Surrogate-model predictions

{"compound": "monoclinic O2Zr", "system": "(Cl_O–Co_i) defect complex", "method": "ML-estimated HSE06 hybrid DFT", "remark": "shallow levels aren't counted", "charge-state transition level (+/0) referenced to the VBM [eV]": 4.52}
{"compound": "argutite (GeO2)", "system": "(C_O–Cu_Ge) defect complex", "method": "ML-predicted HSE06 hybrid DFT", "remark": "shallow levels aren't counted", "charge-state transition level (3+/2+) referenced to the VBM [eV]": 1.5}
{"compound": "rutile (O2Ti)", "system": "(Mn_Ti–Na_i) defect complex", "method": "ML-HSE06 hybrid DFT", "remark": "shallow levels aren't counted", "charge-state transition level (+/0) referenced to the VBM [eV]": 1.67}
{"compound": "HfO4Zr", "space_group": "Pc, monoclinic", "system": "(Ga_Hf–H_i) defect complex, an ordered alloy", "method": "surrogate HSE06 hybrid DFT", "remark": "shallow levels aren't counted", "charge-state transition level (+/0) referenced to the VBM [eV]": 0.55}
{"compound": "α-quartz O2Si", "system": "(Cu_i–O_i) defect complex", "method": "surrogate HSE06 hybrid DFT", "remark": "shallow levels aren't counted", "charge-state transition level (2+/+) referenced to the VBM [eV]": 0.74}
{"compound": "β-N4Si3", "space_group": "P63/m, hexagonal", "system": "(K_Si–Zr_Si) defect complex", "method": "ML-HSE06 hybrid DFT", "remark": "shallow levels aren't counted", "charge-state transition level (+/0) referenced to the VBM [eV]": 0.98}
{"compound": "2H-MoS2", "space_group": "P63/mmc, hexagonal", "system": "(Ti_Mo–W_Mo) defect complex", "method": "ML-HSE06 hybrid DFT", "remark": "shallow levels aren't counted", "charge-state transition level (-/2-) referenced to the VBM [eV]": 0.66}
{"compound": "2H-Se2W", "system": "(In_W–S_Se) defect complex", "method": "ML-HSE06 hybrid DFT", "remark": "shallow levels aren't counted", "charge-state transition level (0/-) referenced to the VBM [eV]": 0.22}
{"compound": "α-CaF2", "system": "(S_F–S_F) defect complex", "method": "estimated HSE06 hybrid DFT", "remark": "shallow levels aren't counted", "charge-state transition level (4+/3+) referenced to the VBM [eV]": 1.88}
{"compound": "4H-CSi", "system": "(As_C–Ti_C) defect complex", "method": "estimated HSE06 hybrid DFT", "remark": "shallow levels aren't counted", "charge-state transition level (3+/2+) referenced to the VBM [eV]": 0.18}
{"compound": "wurtzite ZnO", "space_group": "P63mc", "system": "interstitial Co next to interstitial Cu", "method": "estimated HSE06 hybrid DFT", "remark": "shallow levels aren't counted", "charge-state transition level (4+/3+) referenced to the VBM [eV]": 0.37}
{"compound": "BN", "space_group": "F-43m", "system": "F on N's site next to O on N's site", "method": "ML-estimated HSE06 hybrid DFT", "remark": "shallow levels aren't counted", "charge-state transition level (3+/2+) referenced to the VBM [eV]": 2.46}
{"compound": "zircon-type HfO4Si", "system": "(Se_O–Va_Si) defect complex", "method": "estimated HSE06 hybrid DFT", "remark": "shallow levels aren't counted", "charge-state transition level (2+/0) referenced to the VBM [eV]": 2.09}
{"compound": "baddeleyite-type HfO2", "system": "(Re_Hf–Sc_Hf) defect complex", "method": "ML-predicted HSE06 hybrid DFT", "remark": "shallow levels aren't counted", "charge-state transition level (2+/+) referenced to the VBM [eV]": 2.11}
{"compound": "sapphire (Al2O3)", "system": "(Sn_Al–O_i) defect complex", "method": "ML-predicted HSE06 hybrid DFT", "remark": "shallow levels aren't counted", "charge-state transition level (-/3-) referenced to the VBM [eV]": 6.43}
{"compound": "monoclinic Ga2O3", "system": "(Ca_Ga–Va_Ga) defect complex", "method": "ML-predicted HSE06 hybrid DFT", "remark": "shallow levels aren't counted", "charge-state transition level (3-/4-) referenced to the VBM [eV]": 2.6}
{"compound": "rutile O2Sn", "system": "(Cl_O–N_i) defect complex", "method": "surrogate HSE06 hybrid DFT", "remark": "shallow levels aren't counted", "charge-state transition level (2+/+) referenced to the VBM [eV]": 1.45}
{"compound": "bixbyite In2O3", "system": "(Cl_O–Va_O) defect complex", "method": "ML-HSE06 hybrid DFT", "remark": "shallow levels aren't counted", "charge-state transition level (2+/+) referenced to the VBM [eV]": 2.42}
{"compound": "zinc-blende SZn", "system": "(Re_Zn–Be_i) defect complex", "method": "estimated HSE06 hybrid DFT", "remark": "shallow levels aren't counted", "charge-state transition level (2+/+) referenced to the VBM [eV]": 1.88}
{"compound": "diamond-cubic Ge", "space_group": "Fd-3m, cubic", "system": "(Li_Ge–F_i) defect complex", "method": "ML-estimated HSE06 hybrid DFT", "remark": "shallow levels aren't counted", "charge-state transition level (0/2-) referenced to the VBM [eV]": 0.44}